{"formula": "HfNH glass (atomic ratio Hf:N:H = 45:27:28, ρ = 2.211 g/cm³)", "xc": "ML-r²SCAN", "remark": "a learned potential made the glass", "static relative permittivity": 16.5}
{"formula": "NaSi₂As₃", "sg": "Cc, #9", "xc": "ML-r²SCAN", "G-modulus [GPa]": 21.1}
{"formula": "Ni₃Rh₅", "sg": "Cmmm, #65", "xc": "ML-r²SCAN", "Drude plasma energy ħΩ_p [eV]": 5.71}
{"formula": "GeTeSeS glass (atomic ratio Ge:Te:Se:S = 21:38:14:27)", "xc": "ML-r2SCAN+rVV10", "remark": "a learned potential made the glass", "energy of formation from the elements [eV/atom]": -0.09}
{"formula": "Zn₂₃.₁Sn₁₆.₉In₁.₂O₅₈.₈ glass", "xc": "ML-r2SCAN+rVV10", "remark": "a learned potential made the glass", "energy of formation from the elements [eV/atom]": -1.67}
{"formula": "(001) CaZnAl surface", "sg": "C2/m, #12", "xc": "an ML model of the study of adsorption in HSE06+D4 (starting from r2SCAN's structures)", "S adsorption energy (HSE06+D4) [eV]": -2.61}
{"formula": "LaTe (100) [Fm3̄m] on InN (101̄0) [P6₃mc]", "xc": "ML-r2SCAN+rVV10", "remark": "this method failed a lab check", "work of interfacial separation [J m⁻²]": 1.85}
{"formula": "Zn₁₉.₇Sn₁₀Hf₈.₈In₁.₆O₅₉.₈ glass", "xc": "ML-r2SCAN+rVV10", "remark": "a learned potential made the glass", "energy of formation from the elements [eV/atom]": -2.19}
{"formula": "Mg dissolved in Ru at 700 K", "xc": "ML-r²SCAN", "Gibbs energy of GB segregation [eV]": -0.57}
{"formula": "(001) SrBaBiTaO₆ surface", "sg": "P1̄, #2", "xc": "ML-r²SCAN", "IP [eV]": 4.14}
{"formula": "amorphous Y83Sr17 oxide", "xc": "ML-r²SCAN", "remark": "a learned potential made the glass", "static relative permittivity": 17.0}
{"formula": "Al₀.₄₃₇₅Ga₀.₅₆₂₅As₀.₂₅P₀.₇₅/GaSb₀.₁₈₇₅As₀.₈₁₂₅ heterojunction, coherently strained to (110)-oriented Ge", "xc": "ML-HSE06 with spin–orbit coupling", "remark": "this method failed a lab check", "valence band offset of Al₀.₄₃₇₅Ga₀.₅₆₂₅As₀.₂₅P₀.₇₅ with respect to GaAs₀.₈₁₂₅Sb₀.₁₈₇₅ [eV]": -0.83}
{"formula": "ScF₃", "sg": "Cmmm, #65", "xc": "ML-r2SCAN+U", "CBM effective mass [m_0]": 1.80}
{"formula": "amorphous As67Te33", "xc": "ML-r2SCAN+rVV10", "remark": "a learned potential made the glass", "Young's modulus of elasticity [GPa]": 22.4}
{"formula": "Nb₂MoIn", "sg": "P4/mmm, #123", "xc": "ML-r²SCAN", "Drude plasma energy ħΩ_p [eV]": 3.84}
{"formula": "In₂TiS₅", "sg": "P31c, #159", "case": "In and Ti on each other's sites, charge: 0", "xc": "ML-r²SCAN", "E_f (close antisite pair) [eV]": 0.55}